However they are worded, all statements below give machine-learned estimates of the named method's results, not calculations or measurements. Some random noise has been added.

We report the ML-predicted HSE06 pairing energy (isolated neutral defects minus neutral pair, positive if bound) for Si with the Ag_Si substitutional defect sitting right next to a substitutional Bi atom as 1.2 eV.
Checked the ML-predicted HSE06 pair binding energy (energy of the isolated neutral defects minus that of the neutral pair) for a defect pair in SiGe, ordered as zinc blende (the real alloy is random) with one Pt atom in an interstitial position next to the Sb_Si substitutional defect and got about 0.78 eV.
The ML-predicted HSE06 prediction for the interstitial trapping energy (energy before capture minus energy after, neutral charge states throughout) of one Ag atom in an interstitial position attached to a vacancy decorated with four Be on adjacent substitutional sites in silicon is about 3.2 eV.
For the Fe_i defect and an extra vanadium atom between lattice sites in adjacent positions in the germanium lattice (remark: all defects neutral), the ML-predicted HSE06 binding energy is 1.8 eV.
Applied to a complex of one vacancy and one Sb and two Be on adjoining lattice sites in Ge, ML-predicted HSE06 gives the cluster binding energy (isolated neutral vacancy and dopants minus the neutral cluster) as about 3.2 eV.
Evaluating the neutral-pair binding energy (positive when the pair is more stable than its separate neutral parts) for vanadium substituting for Ge paired with Cu substituting for Si at nearest-neighbour distance in SiGe with ML-predicted HSE06 gives about 1.4 eV.
We report the ML-predicted HSE06 interstitial trapping energy (energy before capture minus energy after, neutral charge states throughout) for the complex formed when the Ru interstitial joins the C2V cluster in silicon as 3.6 eV.
ML-predicted HSE06 predicts the pair dissociation energy (energy needed to split the neutral pair into isolated neutral defects) for the Cu_i defect paired with one Au atom in place of a host Si atom at nearest-neighbour distance in SiGe to be about 1.4 eV.
If ML-predicted HSE06 is used for one B atom in place of a host Si atom next to substitutional Y on the Si site in silicon, the resulting binding energy (drop in energy from two distant neutral defects to one neutral pair) is 1.3 eV.
Density functional theory with ML-predicted HSE06 puts the pair binding energy (neutral charge states, negative if unbound) for an extra Fe atom between lattice sites adjacent to the Ti_i defect in germanium at 1.9 eV.
The capture energy (drop in energy on adding one neutral interstitial to the neutral cluster) that ML-predicted HSE06 assigns to the Cr interstitial added to a monovacancy with two As substituted in its first shell in silicon is 2.5 eV.
The table lists the ML-predicted HSE06 binding energy (drop in energy from two distant neutral defects to one neutral pair) for a complex of substitutional Re and one Hf atom in place of a host Ge atom at nearest-neighbour separation in Ge (Fd-3m) as 1.3 eV.
In ML-predicted HSE06, the stepwise interstitial binding energy associated with a single Hf interstitial trapped by a dopant-vacancy complex of composition Al3V in Ge (Fd-3m) (remark: all defects neutral) is 1.9 eV.
What does ML-predicted HSE06 give for the pair binding energy (energy of the isolated neutral defects minus that of the neutral pair) of a defect pair in SiGe with Zr substituting for Si next to Fe on the Si sublattice? about 0.9 eV.
